Machine-learned estimates follow: all values approximate what the named method would give, and none is a calculation or measurement. Some random noise has been added.

For the nearest-neighbour configuration of an added Nb atom on top of the layer and one Hf atom in place of a host Mo atom in 1L-MoSe2 (remark: all defects neutral), we find the ML-predicted hybrid DFT (HSE06) pairwise binding energy to be 1.5 eV.
The ML-predicted hybrid DFT (HSE06) association energy for neutral defects (positive if bound) for a Nb<sub>Si</sub>-N<sub>i</sub> pair in hafnon (hafnium silicate) is 5.2 eV.
At the ML-predicted DFT (r2SCAN) level, the dopant segregation energy for the NiSi/SiGe(110) heterointerface hosting interstitial Co (remark: an idealized interface) is -2.11 eV.
With exchange and correlation described by ML-predicted hybrid DFT (HSE06), the attachment energy (one extra neutral interstitial joining a neutral cluster, positive if bound) for the complex formed when an interstitial Cu atom joins a vacancy decorated with one In on adjacent substitutional sites in diamond cubic elemental silicon is 3.1 eV.
